Surrogate-model predictions

Compound	Functional	Remark	Work of separation [J m-2]
ZrW2(100) on top of PtSe2(0001)	ML-predicted r²SCAN+rVV10	-	2.82
P63/mmc TaS2(0001) on Pbca PdS2(001)	ML-predicted r²SCAN+rVV10	this method failed a lab check: work of separation	0.37
Cu3Ge(001) on top of Mg(10-10)	ML-predicted r²SCAN+rVV10	-	1.91
CaO(100) on top of Sr2ZnN2(110)	ML-predicted r²SCAN+rVV10	-	0.58
Fd-3m ZrW2(110) on Fd-3m YPt2(110)	ML-predicted r²SCAN+rVV10	-	4.97
P-1 Ca2V2O7(100) on Fm-3m BaTe(100)	ML-predicted r²SCAN+rVV10	-	0.99
TiN(100) on top of Mo3Si(100)	ML-predicted r²SCAN+rVV10	-	2.53
BeS(110) on top of BaTe2(112)	ML-predicted r²SCAN+rVV10	-	0.51
P63/mmc Ti2AlN(10-10) on Fm-3m CsH(100)	ML-predicted r²SCAN+rVV10	this method failed a lab check: work of separation	0.49
SrBiO3(011) on top of Rb2PtCl6(111)	ML-predicted r²SCAN+rVV10	-	0.41
rutile-type SnO2(110) with a CoAl(110) overlayer	ML-predicted r²SCAN+rVV10	this method failed a lab check: a work of adhesion's change between two substrates	2.15
CuGaSe2(110) on top of LaScO3(001)	ML-predicted r²SCAN+rVV10	-	1.19